1. a-Ni-Ta-La (26 at.% Ta and 16 at.% La, balance Ni): ML-r²SCAN (remark: a learned potential made the glass) formation energy -0.12 eV/atom
2. Pna21 BiInO3(010) on F-43m AlSb(110): ML-r2SCAN+rVV10 with HSE06 band edges valence offset (film less substrate) -2.11 eV
3. CuBS2(101) (I-42d)/Zn2SnO4(010) (Imma) [spinel (110)]: ML-r2SCAN+rVV10 (remark: this method failed a lab check) work of separation 1.42 J/m²
4. amorphous Sc74Sb26 oxide: ML-r²SCAN (remark: a learned potential made the glass) predicted gap with tail states 3.51 eV